Within ML-r²SCAN, a Pt<sub>3</sub>In electrode on a-HfSiO<sub>4</sub> (remark: a learned potential made the glass; this method failed a lab check) is found to have an effective work function of 4.95 eV. BaCr on amorphous HfO2 was studied in ML-r²SCAN (remark: a learned potential made the glass; this method failed a lab check), where its effective work function equals 3.29 eV. a crystalline V<sub>3</sub>ZrN<sub>4</sub> electrode on a-Al<sub>2</sub>O<sub>3</sub> was studied in ML-r²SCAN (remark: a learned potential made the glass; this method failed a lab check), where its effective work function equals 3.49 eV. a Sb<sub>3</sub>Au electrode on a-ZrO<sub>2</sub> was studied in ML-r²SCAN (remark: a learned potential made the glass; this method failed a lab check), where its effective work function equals 4.59 eV. Within ML-r²SCAN, a PtMg electrode on a-SiO<sub>2</sub> (remark: a learned potential made the glass; this method failed a lab check) is found to have an effective work function of 3.48 eV. Within ML-r²SCAN, a largely disordered Al<sub>3</sub>Pt electrode on a-HfO<sub>2</sub>, with 2 interfacial O atoms per nm² (remark: a learned potential made the glass; this method failed a lab check) is found to have an effective work function of 3.51 eV. a BeSi electrode on a-HfSiO<sub>4</sub> was studied in ML-r²SCAN (remark: a learned potential made the glass; this method failed a lab check), where its effective work function equals 3.94 eV. Within ML-r²SCAN, a Mg<sub>3</sub>Y electrode on a-ZrO<sub>2</sub> (remark: a learned potential made the glass; this method failed a lab check) is found to have an effective work function of 3.53 eV. AgMo on amorphous HfO2 with 2 O/nm² between them was studied in ML-r²SCAN (remark: a learned potential made the glass; this method failed a lab check), where its effective work function equals 4.32 eV. a largely disordered AlIr electrode on a-SiO<sub>2</sub> was studied in ML-r²SCAN (remark: a learned potential made the glass; this method failed a lab check), where its effective work function equals 4.23 eV. an AgRe electrode on a-ZrO<sub>2</sub>, with 2 interfacial O atoms per nm² was studied in ML-r²SCAN (remark: a learned potential made the glass; this method failed a lab check), where its effective work function equals 4.39 eV. Within ML-r²SCAN, an AuCr electrode on a-ZrO<sub>2</sub> (remark: a learned potential made the glass; this method failed a lab check) is found to have an effective work function of 4.28 eV. Within ML-r²SCAN, an Os<sub>3</sub>Cr electrode on a-HfO<sub>2</sub>, with 2 interfacial O atoms per nm² (remark: a learned potential made the glass; this method failed a lab check) is found to have an effective work function of 4.48 eV. a largely disordered BeW electrode on a-ZrO<sub>2</sub> was studied in ML-r²SCAN (remark: a learned potential made the glass; this method failed a lab check), where its effective work function equals 3.89 eV. Within ML-r²SCAN, a BaSn electrode on a-SiO<sub>2</sub> (remark: a learned potential made the glass; this method failed a lab check) is found to have an effective work function of 2.84 eV. an AuCo electrode on a-HfSiO<sub>4</sub> was studied in ML-r²SCAN (remark: a learned potential made the glass; this method failed a lab check), where its effective work function equals 4.88 eV. Within ML-r²SCAN, AlRh on amorphous ZrO2 (remark: a learned potential made the glass; this method failed a lab check) is found to have an effective work function of 4.07 eV. Within ML-r²SCAN, a crystalline Re electrode on a-HfO<sub>2</sub>, with 7 interfacial O atoms per nm² (remark: a learned potential made the glass; this method failed a lab check) is found to have an effective work function of 4.95 eV. Within ML-r²SCAN, a Nb<sub>3</sub>W electrode on a-SiO<sub>2</sub> (remark: a learned potential made the glass; this method failed a lab check) is found to have an effective work function of 3.95 eV. Within ML-r²SCAN, a Zr<sub>3</sub>Mo electrode on a-HfO<sub>2</sub>, with 4.5 interfacial O atoms per nm² (remark: a learned potential made the glass; this method failed a lab check) is found to have an effective work function of 3.56 eV. Within ML-r²SCAN, crystalline MgC on amorphous Al2O3 with 2 O/nm² between them (remark: a learned potential made the glass; this method failed a lab check) is found to have an effective work function of 3.44 eV. Within ML-r²SCAN, a largely disordered Ca<sub>3</sub>Ba electrode on a-ZrO<sub>2</sub>, with 4.5 interfacial O atoms per nm² (remark: a learned potential made the glass; this method failed a lab check) is found to have an effective work function of 3.45 eV. a crystalline PdGa electrode on a-Al<sub>2</sub>O<sub>3</sub> was studied in ML-r²SCAN (remark: a learned potential made the glass; this method failed a lab check), where its effective work function equals 4.46 eV. largely disordered Ca3Ba on amorphous Al2O3 with 2 O/nm² between them was studied in ML-r²SCAN (remark: a learned potential made the glass; this method failed a lab check), where its effective work function equals 3.11 eV. crystalline Hf3TlN4 on an a-ZrO2 substrate was studied in ML-r²SCAN (remark: a learned potential made the glass; this method failed a lab check), where its effective work function equals 3.77 eV. a crystalline Zr<sub>3</sub>AlC<sub>4</sub> electrode on a-HfO<sub>2</sub>, with 7 interfacial O atoms per nm² was studied in ML-r²SCAN (remark: a learned potential made the glass; this method failed a lab check), where its effective work function equals 3.95 eV. Within ML-r²SCAN, a V<sub>3</sub>Sn electrode on a-Al<sub>2</sub>O<sub>3</sub> (remark: a learned potential made the glass; this method failed a lab check) is found to have an effective work function of 4.17 eV. a crystalline Ti<sub>3</sub>MoN<sub>4</sub> electrode on a-SiO<sub>2</sub> was studied in ML-r²SCAN (remark: a learned potential made the glass; this method failed a lab check), where its effective work function equals 3.57 eV. a largely disordered Ta<sub>3</sub>Ca electrode on a-ZrO<sub>2</sub> was studied in ML-r²SCAN (remark: a learned potential made the glass; this method failed a lab check), where its effective work function equals 3.53 eV. a BaTa electrode on a-HfSiO<sub>4</sub> was studied in ML-r²SCAN (remark: a learned potential made the glass; this method failed a lab check), where its effective work function equals 3.59 eV. a crystalline AuTc electrode on a-HfO<sub>2</sub> was studied in ML-r²SCAN (remark: a learned potential made the glass; this method failed a lab check), where its effective work function equals 4.60 eV. a crystalline Ta<sub>3</sub>HfW<sub>4</sub> electrode on a-HfO<sub>2</sub> was studied in ML-r²SCAN (remark: a learned potential made the glass; this method failed a lab check), where its effective work function equals 3.77 eV.